ML-r²SCAN+rVV10 predicts that BiGa2Se4 in P4/nnc (evaluated at temperature T = 300 K) has a median lifetime (heat carriers) of 37.3 ps.